Hf4Ca4O11 in Pm by ML-r²SCAN -> shear modulus G 87 GPa
CsNaThBr6 in P-31c by ML-r2SCAN+rVV10 -> formation energy per atom -1.96 eV/atom
Ga(001) with a Cr3C2(001) overlayer by ML-r2SCAN+rVV10 (remark: this method failed a lab check) -> work of separation 3.07 J m-2
1L MoSSe (S side down) contacted by Sb(0001) by ML-r2SCAN+rVV10 -> work of separation without relaxation 0.26 J m-2
crystalline Y on amorphous ZrO2 by ML-r²SCAN (remark: a learned potential made the glass) -> ideal work of separation with unrelaxed surfaces 5.00 J m-2
VScSi in P4/nmm, neutral vanadium vacancy (Vac_V), V-rich regime by ML-r²SCAN -> defect formation enthalpy ΔHf 2.43 eV
Cu6Rb4O5 in P-62c by ML-r2SCAN+U+rVV10 and HSE06 -> ε(0) 6.36
a-Al2O3/MnTa interface, with 2 O/nm² at the interface by ML-r²SCAN (remark: a learned potential made the glass) -> ideal work of separation with unrelaxed surfaces 2.61 J m-2
La5In6Ge3IrRh2 in I-43m by ML-r²SCAN -> predicted energy gap 0.00 eV
HfZn2/Ge(110) by ML-r²SCAN -> interfacial energy γ 0.50 J m-2
BaGe4 in R-3m, (0001) surface by ML-r²SCAN -> vacuum work function 2.90 eV
LaRbPo2 in R-3m by ML-r2SCAN+rVV10 -> predicted energy gap 1.70 eV